Estimates from a network trained on simulations (not first-principles results):

| formula | symmetry | method | predicted band gap E<sub>g</sub> [eV] |
|---|---|---|---|
| Ga<sub>4</sub>Cu<sub>3</sub>Te<sub>4</sub>S<sub>2</sub> | P-1 | ML-HSE06 | 1.12 |
| RuO<sub>4</sub> | P4<sub>2</sub>/nmc | ML-HSE06 | 3.14 |